At the ML-r²SCAN+rVV10 level, hexagonal Si3N4(10-10) with a hexagonal Zr(10-10) overlayer shows an interfacial dipole of -1.09 eV. At the ML-r²SCAN+rVV10 level, cubic FeSi(100) with a tetragonal AgInSe2(101) overlayer shows an interfacial dipole of 0.54 eV. At the ML-r²SCAN+rVV10 level, Fm-3m CdF2(111) on R-3m Bi2Te2Se(0001) shows an interfacial dipole of 0.46 eV. According to ML-r²SCAN+rVV10, monoclinic Lu2SiO5(20-1) with a cubic BN(100) overlayer, lattice match 2 has an interfacial dipole of 1.60 eV.